Approximate values: calculated results with some random noise added.

[approximate HSE06 hybrid DFT] The partitioning energy (bulk In0.5Al0.5P minus bulk In0.5Ga0.5P) for the In0.5Al0.5P/In0.5Ga0.5P(001) heterostructure with an interfacial P atom replaced by S (1.55×10¹⁴ per cm²) is -0.07 eV.
The partitioning energy (bulk Al0.5Ga0.5As minus bulk GaAs) obtained with approximate r2SCAN meta-GGA for the Al0.5Ga0.5As/GaAs(001) heterostructure with an interfacial As atom replaced by C (1.56×10¹⁴ per cm²) is 0.0 eV.
Approximate r2SCAN meta-GGA predicts the partitioning energy (bulk In0.5Al0.5P minus bulk In0.5Ga0.5P) for As in place of P at the interface of In0.5Al0.5P on In0.5Ga0.5P(001) (1.55×10¹⁴ per cm²) to be about 0.0 eV.
Next is interfacial Si occupying Al or Ga lattice sites in the AlAs/GaAs(001) heterostructure (1.56×10¹⁴ per cm²), where approximate HSE06 hybrid DFT puts the partitioning energy (bulk AlAs minus bulk GaAs) at 0.1 eV.
With approximate r2SCAN meta-GGA, the partitioning energy (bulk AlAs minus bulk GaAs) for the AlAs/GaAs(001) heterostructure with an interfacial As atom replaced by P (1.56×10¹⁴ per cm²) is 0.0 eV.
Within approximate r2SCAN meta-GGA, the partition energy in Si0.5Ge0.5 relative to Si for Zn in place of Ge or Si at the interface of Si0.5Ge0.5 on Si(111) (1.95×10¹⁴ per cm²) (remark: the alloy is an ordered stand-in) comes to -0.5 eV.
Approximate r2SCAN meta-GGA | the In0.25Ga0.75As/GaAs(001) heterostructure with an interfacial As atom replaced by O (1.56×10¹⁴ per cm²) | partitioning energy (bulk In0.25Ga0.75As minus bulk GaAs) | about -0.35 eV
Approximate HSE06 hybrid DFT partitioning energy (bulk Al0.25Ga0.75N minus bulk GaN) for the hydrogen interstitial at the interface between Al0.25Ga0.75N and the GaN(0001) substrate (2.85×10¹⁴ per cm²): -0.1 eV.
System: the Al0.25Ga0.75N/GaN(0001) heterostructure with an interfacial N atom replaced by Te (2.85×10¹⁴ per cm²); functional: approximate r2SCAN meta-GGA; partitioning energy (bulk Al0.25Ga0.75N minus bulk GaN): about 0.27 eV.
We consider Mg in place of Al, Ga or In at the interface of In0.5Al0.5As on In0.5Ga0.5As(001) (1.44×10¹⁴ per cm²), for which the approximate HSE06 hybrid DFT partitioning energy (bulk In0.5Al0.5As minus bulk In0.5Ga0.5As) is about -0.02 eV.
If you need the partition energy in Si0.5Ge0.5 relative to Si for Cu as an interstitial at the interface of Si0.5Ge0.5 on Si(111) (1.95×10¹⁴ per cm²) (remark: another sort of site lies lower; the alloy is an ordered stand-in), approximate r2SCAN meta-GGA gives about 0.2 eV.
